Learned estimates of DFT results for materials that may not exist (not calculations)

ML-DFT-r2SCAN run on In2GeAs2PPt17 (P2_1/m, #11) finished: plasma frequency = 2.83 eV
ML-DFT-r2SCAN run on TiZr5N4 (C2/m, #12) finished: plasma frequency = 3.20 eV
ML-DFT-r2SCAN run on LaAgN (C2/m, #12) finished: plasma frequency = 2.98 eV
ML-DFT-r2SCAN run on CaPdGa3 (Cmcm) finished: plasma frequency = 4.55 eV